P212121 KAs(001) on R-3m RbHoSe2(0001) by ML-r²SCAN+rVV10 with HSE06 band edges (remark: 4f levels left out) => valence offset (film less substrate) 1.42 eV
R-3m La2GeI2(0001) on Immm Sr2PdO3(001) by ML-r²SCAN+rVV10 with HSE06 band edges => valence offset (film less substrate) 0.10 eV
SrCO3(100) [Pnma] deposited on ZrO2(111) [Fm-3m] by ML-r²SCAN+rVV10 with HSE06 band edges => valence offset (film less substrate) -0.27 eV
TlAlF4(001) [P4/mmm] deposited on Ge(110) [Fd-3m], fit 2 by ML-r²SCAN+rVV10 with HSE06 band edges => valence offset (film less substrate) -2.50 eV
4H SiC(11-20) deposited on GaF3(01-12) [R-3c], fit 2 by ML-r²SCAN+rVV10 with HSE06 band edges => valence offset (film less substrate) 4.37 eV
CaSe(100) [Fm-3m] deposited on BaO(100) [Fm-3m] by ML-r²SCAN+rVV10 with HSE06 band edges => valence offset (film less substrate) 0.97 eV
Mg2Sn(110) [Fm-3m] deposited on MoTe2(0001) [P6_3/mmc] by ML-r²SCAN+rVV10 with HSE06 band edges => valence offset (film less substrate) 1.05 eV
Sr3SiO5(110) [P4/ncc] deposited on RbLaO2(10-14) [R-3m] by ML-r²SCAN+rVV10 with HSE06 band edges => valence offset (film less substrate) 0.19 eV
Fm-3m Rb2Se(111) on I-42m Ag2ZnSnS4(001) by ML-r²SCAN+rVV10 with HSE06 band edges => valence offset (film less substrate) 0.13 eV
CaCd2Sb2(10-11) [P-3m1] deposited on SrNiF6(11-20) [R-3m] by ML-r²SCAN+rVV10 with HSE06 band edges => valence offset (film less substrate) 3.54 eV
R-3c LaAlO3(01-12) on P-3m1 SrMg2N2(0001) by ML-r²SCAN+rVV10 with HSE06 band edges => valence offset (film less substrate) -1.88 eV
SiC2N4(110) [Pn-3m] deposited on GaP(110) [F-43m] by ML-r²SCAN+rVV10 with HSE06 band edges => valence offset (film less substrate) -1.81 eV
CaPtO3(110) [Cmcm] deposited on MoSe2(0001) [P6_3/mmc] by ML-r²SCAN+rVV10 with HSE06 band edges => valence offset (film less substrate) -0.50 eV
As2Te3(001) [C2/m] deposited on V2O5(001) [P2_1/m] by ML-r²SCAN+rVV10 with HSE06 band edges => valence offset (film less substrate) 2.36 eV
AlInP2(112) [P-4m2] [zincblende (110)] deposited on GaSb(100) [F-43m] by ML-r²SCAN+rVV10 with HSE06 band edges => valence offset (film less substrate) -1.10 eV
I4/mmm Bi2O2Se(112) on P-3m1 HfS2(0001) by ML-r²SCAN+rVV10 with HSE06 band edges => valence offset (film less substrate) 1.18 eV
Mg2Sn(111) [Fm-3m] deposited on PbSe(100) [Fm-3m] by ML-r²SCAN+rVV10 with HSE06 band edges => valence offset (film less substrate) 0.95 eV
LiZnP(110) [F-43m] deposited on BaSnO3(110) [Pm-3m], fit 2 by ML-r²SCAN+rVV10 with HSE06 band edges => valence offset (film less substrate) 2.96 eV
Ba2PCl(10-14) [R-3m] deposited on BaAgSb(10-10) [P6_3/mmc], fit 2 by ML-r²SCAN+rVV10 with HSE06 band edges => valence offset (film less substrate) -1.19 eV
PbTi3O7(100) [P2_1/m] deposited on BaSnO3(110) [Pm-3m] by ML-r²SCAN+rVV10 with HSE06 band edges => valence offset (film less substrate) 1.27 eV
R-3m NaYS2(0001) on P3121 Te(10-10) by ML-r²SCAN+rVV10 with HSE06 band edges => valence offset (film less substrate) -0.51 eV
Sr2Nb2O7(010) [Cmc2_1] deposited on AlGa3N4(010) [Cm] [wurtzite (11-20)] by ML-r²SCAN+rVV10 with HSE06 band edges => valence offset (film less substrate) -2.31 eV
MgAl2O4(100) [Fd-3m] deposited on ScCl3(0001) [R-3] by ML-r²SCAN+rVV10 with HSE06 band edges => valence offset (film less substrate) -0.01 eV
GeTe(111) [Fm-3m] deposited on LaAlO3(0001) [R-3c], fit 3 by ML-r²SCAN+rVV10 with HSE06 band edges => valence offset (film less substrate) 3.93 eV
I-42d ZnSiAs2(110) on F-43m InSb(111)A by ML-r²SCAN+rVV10 with HSE06 band edges => valence offset (film less substrate) -0.50 eV
P4/nmm BiOBr(001) on R-3m Bi2GeTe4(0001) by ML-r²SCAN+rVV10 with HSE06 band edges => valence offset (film less substrate) -2.71 eV
P4/nmm SrHCl(001) on Pnma Sb2S3(100) by ML-r²SCAN+rVV10 with HSE06 band edges => valence offset (film less substrate) -0.99 eV
RbTmO2(10-14) [R-3m] deposited on ZrO2(101) [P4_2/nmc] by ML-r²SCAN+rVV10 with HSE06 band edges (remark: 4f levels left out) => valence offset (film less substrate) 0.93 eV
InF3(10-14) [R-3c] deposited on SrAu2O4(112) [I4_1/a] by ML-r²SCAN+rVV10 with HSE06 band edges => valence offset (film less substrate) -3.25 eV
CuAlS2(110) [I-42d] deposited on ZnO(11-20) [P6_3mc] by ML-r²SCAN+rVV10 with HSE06 band edges => valence offset (film less substrate) 1.49 eV
Bi2OS2(001) [P4/nmm] deposited on InSb(110) [F-43m], fit 2 by ML-r²SCAN+rVV10 with HSE06 band edges => valence offset (film less substrate) -0.95 eV
KDyS2(10-14) [R-3m] deposited on BiVO4(010) [C2/c] by ML-r²SCAN+rVV10 with HSE06 band edges (remark: 4f levels left out) => valence offset (film less substrate) 1.64 eV